Estimated by a model fitted to DFT

Compound; System; Theory; Binding energy for all-neutral constituents [eV]
monoclinic HfO2; Al in place of one Hf atom paired with B replacing a Hf atom; surrogate HSE06; 1.5